Surrogate-model predictions

diamond cubic Si in Fd-3m, Au on Si's site next to Sn on Si's site | ML-estimated HSE06 | binding energy of the complex for Au$_\text{Si}$[+1] + Sn$_\text{Si}$[0] ⇌ (Au$_\text{Si}$-Sn$_\text{Si}$)[+1] (positive if bound): 0.29 eV
cubic scandium oxide in Ia$\bar{3}$, cubic, (Fe$_\text{Sc}$–Nb$_\text{Sc}$) defect complex | surrogate HSE06 (remark: shallow levels aren't counted) | (+3/+2) thermodynamic transition level above the valence band edge: 0.53 eV
monoclinic gallium oxide, (Sn$_\text{Ga}$–Li$_\text{i}$) defect complex | estimated HSE06 | binding energy of the complex for Sn$_\text{Ga}$[+1] + Li$_\text{i}$[+1] + 2 e⁻ ⇌ (Sn$_\text{Ga}$-Li$_\text{i}$)[0] (positive if bound): -0.27 eV
tetragonal ZrO$_{2}$ (zirconia) in P4$_{2}$/nmc, tetragonal, calcium–vacancy pair moving on the zirconium sublattice, tetragonal, 6- charge state | ML-predicted r²SCAN | migration barrier: 2.96 eV
cubic GaSb (gallium antimonide) in F$\bar{4}$3m, cubic, barium–vacancy pair moving on the gallium sublattice, zinc-blende, 2+ charge state | estimated r²SCAN | migration barrier: 2.12 eV
alpha-alumina in R$\bar{3}$c, rhombohedral, (Nb$_\text{Al}$–P$_\text{O}$) defect complex | ML-estimated HSE06 | binding energy of the complex for neutral pair from neutral constituents (positive if bound): 2.83 eV
low quartz (silica), (Ag$_\text{Si}$–Fe$_\text{i}$) defect complex | ML-predicted HSE06 | binding energy of the complex for Ag$_\text{Si}$[-3] + Fe$_\text{i}$[0] ⇌ (Ag$_\text{Si}$-Fe$_\text{i}$)[-3] (positive if bound): 1.04 eV
tetragonal TiO$_{2}$ (titanium dioxide) in I4$_{1}$/amd, tetragonal, beryllium–vacancy pair moving on the titanium sublattice, anatase, 6- charge state | ML-HSE06 | migration barrier: 1.91 eV